Estimated by a model fitted to DFT

surrogate r2SCAN+rVV10 run on BiOI(001)/trigonal La2O3(0001) interface finished: work of separation W_sep = 0.27 J/m2
surrogate r2SCAN+rVV10 run on Pnma Ni2Ge(001) on P63/mmc V2GaC(0001) finished: work of separation W_sep = 4.94 J/m2
surrogate r2SCAN+rVV10 run on MgAg(100)/CuAl2(110) interface finished: work of separation W_sep = 2.09 J/m2
surrogate r2SCAN+rVV10 run on V3Ge(100)/NbTe4(100) interface finished: work of separation W_sep = 2.29 J/m2
surrogate r2SCAN+rVV10 run on Ti(0001)/TaSb2(001) interface finished: work of separation W_sep = 3.92 J/m2
surrogate r2SCAN+rVV10 run on HfTe2(0001)/PdTe(10-10) interface finished: work of separation W_sep = 0.28 J/m2
surrogate r2SCAN+rVV10 run on GaAs(111)B/PbBr2(001) interface finished: work of separation W_sep = 0.32 J/m2
surrogate r2SCAN+rVV10 run on Sn(100)/Ti2GaN(10-10) interface finished: work of separation W_sep = 1.51 J/m2
surrogate r2SCAN+rVV10 run on TaSb2(001)/SrSb2O6(11-20) interface (remark: this method failed a lab check: work of separation) finished: work of separation W_sep = 3.5 J/m2
surrogate r2SCAN+rVV10 run on P42/mnm MoO2(001) on P-3m1 La2O2Se(0001) (remark: this method failed a lab check: work of separation) finished: work of separation W_sep = 1.43 J/m2
surrogate r2SCAN+rVV10 run on trigonal SiO2(01-11)/Li2CN2(101) interface finished: work of separation W_sep = 1.42 J/m2
surrogate r2SCAN+rVV10 run on Bi(01-12)/MnS(100) interface (remark: this method failed a lab check: work of separation) finished: work of separation W_sep = 0.45 J/m2